Machine-learning estimates, not calculations

| Crystal | Space group | System | Functional | Remark | Result |
|---|---|---|---|---|---|
| monoclinic Ga2O3 | - | yttrium replacing a gallium atom paired with zinc replacing a gallium atom | estimated HSE06 | shallow levels aren't counted | distance of the 0/-1 level below the conduction band 3.18 eV |
| monoclinic ZrO2 | P21/c | interstitial potassium paired with a potassium atom at an interstitial site | ML-HSE06 | - | binding energy (positive if they attract) (K_i(+1) + K_i(+1) → K_i–K_i(+2)) -0.05 eV |
| ZrSiO4 | I41/amd | interstitial H and one As atom in place of a host O atom on neighbouring sites | estimated HSE06 | - | binding energy for As_O(-1) + H_i(+1) → As_O–H_i(0) 1.36 eV |
| polar orthorhombic HfO2 | - | Ni_i defect with a single Y atom replacing Hf as its nearest neighbour | ML-HSE06 | shallow levels aren't counted | E(+2/+1) − E_VBM 1.32 eV |
| β-Si3N4 | - | Ca on Si's site next to Re on Si's site | estimated HSE06 | - | association energy for Ca_Si(-2) + Re_Si(-1) → Ca_Si–Re_Si(-3) -0.72 eV |
| α-quartz SiO2 | - | 1NN complex of B at a site normally held by Si with Sr at a site normally held by Si | ML-estimated HSE06 | - | energy gain upon B_Si(0) + Sr_Si(+1) → B_Si–Sr_Si(+1) 2.35 eV |
| zinc-blende ZnS | - | Zr interstitial with charge +1 | ML-estimated r2SCAN | - | long-range migration barrier 1.27 eV |
| zinc-blende GaAs | - | 1NN complex of Te on the As sublattice with Cl substituting for As | estimated HSE06 | - | fixed-charge binding energy (q = +3) -0.48 eV |